Estimated by a model fitted to DFT

Compound & Functional & Remark & Result \\
\hline
IrSi(011) [Pnma] covered by Tc(10$\bar{1}$1) [P6$_3$/mmc] & ML-r²SCAN+rVV10 & - & separation work 4.22 J m-2 \\
Rh(111) in contact with MgTiO$_3$(0001) & ML-r²SCAN+rVV10 & this method failed a lab check: a work of adhesion's change between two substrates & ideal work of separation (W$_{sep}$) 1.09 J m-2 \\
TiO$_2$(100) [P4$_2$/mnm] covered by ZrB$_2$(10$\bar{1}$1) [P6/mmm] & ML-r²SCAN+rVV10 & this method failed a lab check: work of separation & separation work 1.58 J m-2 \\
Cmcm ZrSi2(021) on P-43m Cu3TaSe4(110) & ML-r²SCAN+rVV10 & this method failed a lab check: work of separation & separation work 1.06 J m-2 \\
LiZnN(100) [F$\bar{4}$3m] covered by InSe(0001) [R3m] & ML-r²SCAN+rVV10 & - & separation work 0.46 J m-2 \\
NbIr(110) [P4/mmm] covered by TaN(11$\bar{2}$0) [P$\bar{6}$2m] & ML-r²SCAN+rVV10 & - & separation work 3.84 J m-2 \\
Pm-3m NiAl(110) on P63/mmc PtSb(10-11) & ML-r²SCAN+rVV10 & - & separation work 2.37 J m-2 \\
R-3m Sb2Te3(0001) on P-3m1 Ge2Sb2Te5(0001) & ML-r²SCAN+rVV10 & - & separation work 0.33 J m-2 \\
Cmcm Pd3Te2(010) on Fd-3m Si(110) & ML-r²SCAN+rVV10 & this method failed a lab check: work of separation & separation work 2.09 J m-2 \\
Y$_2$Ge$_2$O$_7$(001) [P4$_3$2$_1$2] covered by Hf$_2$S(10$\bar{1}$2) [P6$_3$/mmc] & ML-r²SCAN+rVV10 & this method failed a lab check: work of separation & separation work 2.21 J m-2 \\
Ti$_5$Se$_4$(100) [I4/m] covered by V$_3$Sb(110) [Pm$\bar{3}$n] & ML-r²SCAN+rVV10 & - & separation work 2.46 J m-2 \\
Ti$_2$O(0001) [P$\bar{3}$m1] covered by HfSi(001) [Pnma] & ML-r²SCAN+rVV10 & - & separation work 3.87 J m-2 \\
R-3m Bi2Te2Se(0001) on P63mc ZnS(0001)A [4H polytype] & ML-r²SCAN+rVV10 & - & separation work 0.35 J m-2 \\
ZrCoBi(100) [F$\bar{4}$3m] covered by Ti$_2$O(0001) [P$\bar{3}$m1] & ML-r²SCAN+rVV10 & this method failed a lab check: work of separation & separation work 3.31 J m-2 \\
ScAlO$_3$(110) [Pnma] covered by MgWO$_4$(010) [P2/c] & ML-r²SCAN+rVV10 & - & separation work 1.42 J m-2 \\
Pt$_2$Ge(10$\bar{1}$0) [P$\bar{6}$2m] covered by Ni$_2$Ge(001) [Pnma] & ML-r²SCAN+rVV10 & - & separation work 3.48 J m-2 \\